amorphous Ta-Ge-O (cation ratio Ta:Ge = 78:22) / ML-r²SCAN with HSE06's shift (remark: a learned potential made the glass; this method failed a lab check) / refractive index at 633 nm: 2.013
amorphous niobium boron oxide (Nb0.5B0.5O2) / ML-r²SCAN with HSE06's shift (remark: a learned potential made the glass; this method failed a lab check) / refractive index at 633 nm: 1.890